| formula | functional | remark | mass density ρm [g/cm3] |
|---|---|---|---|
| amorphous Sb48In20Ge6S26 | ML-r2SCAN+rVV10 | a learned potential made the glass | 5.51 |
| glassy Si-B-P-O (cation ratio Si:B:P = 71:16:13) | ML-r2SCAN+rVV10 | a learned potential made the glass | 2.20 |
| amorphous Ge18Te49S33 | ML-r2SCAN+rVV10 | a learned potential made the glass | 4.45 |
| glassy (Y0.66In0.34)2O3 | ML-r2SCAN+rVV10 | a learned potential made the glass | 5.68 |
| glassy Hf-Ba-Ti-O (cation ratio Hf:Ba:Ti = 59:32:9) | ML-r2SCAN+rVV10 | a learned potential made the glass | 7.30 |
| glassy arsenic-tellurium-sulfur (25 at.% As, 41 at.% Te and 34 at.% S) | ML-r2SCAN+rVV10 | a learned potential made the glass | 4.46 |
| amorphous Hf88Sr12 oxynitride with 14% N | ML-r2SCAN+rVV10 | a learned potential made the glass | 8.96 |
| glassy Hf-Al-Zr-O (cation ratio Hf:Al:Zr = 56:38:6) | ML-r2SCAN+rVV10 | a learned potential made the glass | 7.33 |
| amorphous Y66Li28Ge6 oxide | ML-r2SCAN+rVV10 | a learned potential made the glass | 4.65 |
| glassy germanium-antimony-tellurium (35 at.% Ge, 12 at.% Sb and 53 at.% Te) | ML-r2SCAN+rVV10 | a learned potential made the glass | 5.63 |
| glassy iron-boron-carbon (57 at.% Fe, 35 at.% B and 8 at.% C) | ML-r2SCAN | a learned potential made the glass | 6.82 |
| glassy Pb-La-Ta-O (cation ratio Pb:La:Ta = 48:40:12) | ML-r2SCAN+rVV10 | a learned potential made the glass | 7.46 |
| glassy Hf-Si-La-O (cation ratio Hf:Si:La = 64:20:16) | ML-r2SCAN+rVV10 | a learned potential made the glass | 7.50 |
| glassy Si-Zr-Bi-O (cation ratio Si:Zr:Bi = 74:22:4) | ML-r2SCAN+rVV10 | a learned potential made the glass | 3.02 |
| amorphous Al51Hf49 oxide | ML-r2SCAN+rVV10 | a learned potential made the glass | 6.82 |
| amorphous Mg36Sb20As10Te34 | ML-r2SCAN+rVV10 | a learned potential made the glass | 4.76 |
| melt-quenched amorphous iron-cobalt-silicon-boron (54 at.% Fe, 13 at.% Co, 16 at.% Si and 17 at.% B) | ML-r2SCAN | a learned potential made the glass | 6.96 |
| glassy Zn-Si-In-O (cation ratio Zn:Si:In = 47:27:26) | ML-r2SCAN+rVV10 | a learned potential made the glass | 4.99 |
| amorphous Hf81Mg19 oxynitride with 49% N | ML-r2SCAN+rVV10 | a learned potential made the glass | 9.12 |
| melt-quenched amorphous nickel-zirconium-phosphorus (43 at.% Ni, 41 at.% Zr and 16 at.% P) | ML-r2SCAN | a learned potential made the glass | 7.17 |
| amorphous Si48B23La19Al10 oxynitride with 40% N | ML-r2SCAN+rVV10 | a learned potential made the glass | 3.54 |
| amorphous Ga19Ge13Se68 | ML-r2SCAN+rVV10 | a learned potential made the glass | 4.42 |
| amorphous Ba56Hf44 oxide | ML-r2SCAN+rVV10 | a learned potential made the glass | 6.75 |
| amorphous Ta87Bi13 oxide | ML-r2SCAN+rVV10 | a learned potential made the glass | 7.73 |